Estimates, from a fitted model

ML-estimated fundamental band gap [eV]:
Cd3As1.2P0.8 | 0.18
Cu0.5GePb1.75S3.8Se0.2 | 1.55
LiZr3GaSe6S2 | 1.44
NaDy9(Hg2Se9)2 | 1.49
LaAs5Si3 | 0.90
Fe0.41Yb0.6Se | 0.79
Ni0.96Cu0.04O [No. 225] | 3.46
KHoH2Se2O9 | 4.91
AgSc0.96Ga0.04Te2 | 0.83
BiSBr0.33Cl0.67 [Pnma] | 1.85
Ca0.89Sr0.11TiO3 | 3.32
BeCu3F8 | 3.94
K3MoIO4 | 4.05
MgH4C3Cl2N | 4.73
BiS0.71Se0.29I | 1.40
ordered Al0.75In0.25N | 3.98
Ba3Ti2Cu2S2O5 | 1.91
La2CdTe4 | 1.23
Na2.85Cs0.15GdBr6 | 4.56
Tb2MgMoO6 | 1.18
Rb0.6K0.4VCu2S4 | 1.46
NaOTe2 | 1.25
Cs3Bi1.85Sb0.15Br9 | 2.57
Tl2GaAg3Se4 | 1.22